Surrogate-model predictions

{"formula": "Au (001) on a Nb2O5 (100) substrate", "xc": "ML-r²SCAN+rVV10", "remark": "this method failed a lab check: a work of adhesion's change between two substrates", "work of separation [J/m²]": 0.7}
{"formula": "CuSe2 (101) [Pnnm] deposited on ScB12 (111) [Fm-3m]", "xc": "ML-r²SCAN+rVV10", "work of separation [J/m²]": 2}
{"formula": "Ti2GaN (0001) [P63/mmc] deposited on Nb3B4 (001) [Immm]", "xc": "ML-r²SCAN+rVV10", "work of separation [J/m²]": 4.3}
{"formula": "TiSi (210) [Pnma] deposited on HfGeO4 (001) [I41/a]", "xc": "ML-r²SCAN+rVV10", "remark": "this method failed a lab check: work of separation", "work of separation [J/m²]": 1.4}
{"formula": "NbRu (101) [P4/mmm] deposited on AuSn (10-10) [P63/mmc]", "xc": "ML-r²SCAN+rVV10", "work of separation [J/m²]": 2.7}
{"formula": "Pnnm CuSe2(010) on P3121 AlPO4(10-10)", "xc": "ML-r²SCAN+rVV10", "remark": "this method failed a lab check: work of separation", "work of separation [J/m²]": 0.4}
{"formula": "CrB (111) [Cmcm] deposited on RhTe (10-11) [P63/mmc]", "xc": "ML-r²SCAN+rVV10", "work of separation [J/m²]": 2.6}
{"formula": "Ti2C (100) [Fd-3m] deposited on VTc (110) [Pm-3m]", "xc": "ML-r²SCAN+rVV10", "work of separation [J/m²]": 4.2}